Machine-learning estimates, not calculations

Crystal & Space group & Case & Functional & Remark & (3-/2-) defect level above the top of the valence band [eV] \\
\hline
monoclinic HfO2 & P21/c & Sn on Hf's site next to interstitial Mn & estimated DFT-HSE06 & shallow levels aren't counted & 4.92 \\